{"compound": "Mg6Cd3In", "space_group": "P2_1/m", "method": "ML-r2SCAN", "average interband dielectric loss factor ε″ over the 800–2500 nm band": 77}
{"compound": "Hf3CuAl3Pd2", "space_group": "P-62m", "method": "ML-r2SCAN", "average interband dielectric loss factor ε″ over the 800–2500 nm band": 40}